These calculated values have been blurred a little, so none is exact.

Density functional theory with approximate r2SCAN meta-GGA puts the (+/-) charge transition level above the VBM for P on Te's site next to a vacancy of Te in ZnTe (F-43m) (remark: the host may rearrange around P_Te–v_Te(-1); P_Te–v_Te can rearrange into a lower defect) at 0.7 eV.
In this work, the (-/2-) charge transition level above the VBM for the complex formed by a substitutional F impurity at the O site and an O vacancy defect in hexagonal La$_2$O$_3$ at the approximate PBE0 level is 5.16 eV.
Using approximate HSE06 hybrid DFT, we find that the (2+/+) charge transition level above the VBM for the complex formed by a substitutional N impurity at the O site and a substitutional Y impurity at the Zr site in monoclinic ordered Hf$_{0.5}$Zr$_{0.5}$O$_2$ (Pc, monoclinic, an ordered alloy) is about 1.9 eV.
Next is the complex formed by a substitutional C impurity at the Si site and a substitutional Ti impurity at the Si site in beta-Si$_3$N$_4$ (remark: some electrons of C_Si–Ti_Si(-4) may be the host's own; C_Si–Ti_Si(-4) may not be converged), where approximate HSE06 hybrid DFT puts the (3-/4-) charge transition level above the VBM at about 5.57 eV.
Note that the approximate HSE06 hybrid DFT (-/2-) charge transition level above the VBM for the complex formed by a substitutional O impurity at the P site and a P vacancy defect in zinc-blende GaP (remark: O_P–v_P(-1) can rearrange into a lower defect; the host may rearrange around O_P–v_P(-1); O_P–v_P(-2) can rearrange into a lower defect; O_P–v_P can rearrange into a lower defect) is about 1.8 eV.
For the (+/2-) charge transition level above the VBM for C on O's site next to Zr on Hf's site in monoclinic HfO2 (P21/c), the approximate HSE06 hybrid DFT value is about 2.47 eV.
Question: For the complex formed by a substitutional Ga impurity at the Zr site and a substitutional Ge impurity at the Zr site in m-ZrO$_2$, what is the (0/-) charge transition level above the VBM in approximate r2SCAN meta-GGA? Answer: about 0.46 eV.
For the complex formed by a substitutional N impurity at the O site and a substitutional Y impurity at the Hf site in monoclinic ordered Hf$_{0.5}$Zr$_{0.5}$O$_2$ (Pc, monoclinic, an ordered alloy) (remark: the host may rearrange around N_O–Y_Hf(+6); N_O–Y_Hf(+6) may not be converged; the host may rearrange around N_O–Y_Hf(+4); N_O–Y_Hf(+4) may not be converged), the (6+/4+) charge transition level above the VBM at the approximate HSE06 hybrid DFT level of theory is about 0.38 eV.
Approximate r2SCAN meta-GGA (0/2-) charge transition level above the VBM for the complex formed by a substitutional Zn impurity at the Ga site and a Sb vacancy defect in zinc-blende GaSb (F$\bar{4}$3m, cubic) (remark: the host may rearrange around Zn_Ga–v_Sb(-2)): 0.85 eV.
Approximate HSE06 hybrid DFT puts the (+/0) charge transition level above the VBM for the complex formed by a substitutional F impurity at the O site and a substitutional N impurity at the O site in bixbyite In$_2$O$_3$ at 1.28 eV.
The approximate HSE06 hybrid DFT (0/-) charge transition level above the VBM for the complex formed by a substitutional S impurity at the N site and a substitutional Y impurity at the Al site in 2H-AlN (remark: at or just beyond a band edge in HSE06) is 5.87 eV.
In the case of the complex formed by a substitutional F impurity at the O site and a substitutional Zr impurity at the Y site in cubic Y$_2$O$_3$, the (+/0) charge transition level above the VBM from approximate r2SCAN meta-GGA is about 3.84 eV.
What does approximate PBE0 give for the (0/2-) charge transition level above the VBM of the complex formed by a substitutional La impurity at the Hf site and a H interstitial in polar orthorhombic HfO$_2$ (Pca2$_1$, orthorhombic)? 5.0 eV.
